Surrogate-model predictions

cubic ScB₁₂(110)/hexagonal WB₂(0001) interface
functional: ML-r²SCAN+rVV10
W_sep: 6.09 J m-2